ML-DFT-r2SCAN gives La2TiP3 (C2/m) an absorption of a small sphere in water (400 to 700 nm) of 12.1 μm²/μm³.
ML-DFT-r2SCAN predicts that La2PdAl3 (R-3m) has an interband ε2 (3 eV) of 10.5.
ML-DFT-r2SCAN predicts that Sc3CuSiB2Ru5 (P2_1/m) has a resistivity times mean free path along worst axis of 31.4 ×10⁻¹⁶ Ω m².
ML-DFT-r2SCAN predicts that Mg2NbZn2InRe2N10 (Pmn21) has a distance to the next conduction band of 0.06 eV.